Rough figures, taken from calculations and perturbed at random

* monoclinic HfO2 (P21/c), Ba_Hf-Sr_Hf pair: approximate HSE06 (remark: the host may rearrange around Ba_Hf–Sr_Hf(0)) thermodynamic 0/-2 level above the valence band 2.39 eV